{"compound": "interface between LaB6 and InGaAs2 (001)", "method": "ML-DFT-r2SCAN", "γ_int [J m-2]": 0.83}
{"compound": "interface between ScPd3 and ZnO (0001)", "method": "ML-DFT-r2SCAN", "γ_int [J m-2]": -1.29}